# Surrogate-model predictions for possibly hypothetical materials (not simulated directly)

| Formula | Symmetry | System | Functional | Remark | Result |
|---|---|---|---|---|---|
| Ca2RhSc intermetallic | #194 | - | ML-vdW-DF-cx | - | predicted VBM–CBM gap 0.0 eV |
| BeTiN2 (beryllium titanium nitride) | #62 | chromium atom occupying a titanium lattice site, under the most favorable growth conditions for the defect | ML-r2SCAN with HSE06 band edges | further charges may be stable | formation energy ΔEf with the Fermi level at the center of the bandgap 0.5 eV |
| Ca3Pt2In intermetallic | #71 | - | ML-r2SCAN | - | bare plasma frequency ωpl 4.2 eV |
| Ge2 S2 Se4 Sr1 | #2 | - | ML-r2SCAN+rVV10 | - | CBM effective mass 0.6 m_e |
| SrMgCuGa2 intermetallic | #44 | - | ML-r2SCAN | - | bare plasma frequency ωpl 5.2 eV |
| Ge5 Te6 | #163 | - | ML-r2SCAN | without LO-TO splitting | ω_max(Γ) 206 cm^-1 |
| Pr14Ti12O45 (praseodymium titanium oxide) | #1 | - | ML-r2SCANh | - | formation energy -3.6 eV atom⁻¹ |
| GdTaO4 | C2/c | (010) surface | ML-r2SCAN | - | adsorption energy E_ads of O at the r2SCAN level 2.9 eV |
| Al6 In9 Ni2 Pt6 Zr9 | #166 | - | ML-r2SCAN | - | predicted VBM–CBM gap 0.0 eV |
| amorphous SrO-MgO-Ta2O5-SiO2 (molar ratio 51.3:31:7:10.7) | - | - | ML-HSE06 | a learned potential made the glass | predicted Eg including tail states 4.7 eV |
| C5H12ClN3O2 | P-1 | - | ML-r2SCAN | - | ε∞ (r2SCAN) 2.6 |
| amorphous SiO2/Al2O3-doped ZrO2 (11.7 mol% SiO2 and 6.4 mol% Al2O3) | - | - | ML-r2SCAN | a learned potential made the glass | static dielectric constant 19 |
| Be2 La2 N10 O1 P4 Zn1 | #100 | - | ML-r2SCAN | - | formation energy -1.2 eV atom⁻¹ |
| Sc3SnB3O12 | P-1 | - | ML-HSE06 | - | predicted VBM–CBM gap 4.1 eV |
| orthorhombic TlF (100) with a tetragonal InGaAs2 (100) [zincblende (110)] overlayer | - | - | ML-r2SCAN+rVV10 with HSE06 band edges | - | VBM of InGaAs2 relative to TlF 1.5 eV |
| K3V3Cd2O13 | C2/c | - | ML-r2SCAN | without LO-TO splitting | ω_max(Γ) 1063 cm^-1 |